At the ML-r²SCAN+rVV10 level, monolayer PtSe2 on Ti(0001) shows an unrelaxed separation energy per unit area of 3.9 J m⁻².

According to ML-r²SCAN+rVV10, 1L arsenene in contact with lead (111) has an unrelaxed separation energy per unit area of 0.4 J m⁻².

According to ML-r²SCAN+rVV10, monolayer WSe2 on Hf(0001) has an unrelaxed separation energy per unit area of 1.7 J m⁻².

According to ML-r²SCAN+rVV10, 1L bismuth telluride in contact with platinum (100) has an unrelaxed separation energy per unit area of 2.5 J m⁻².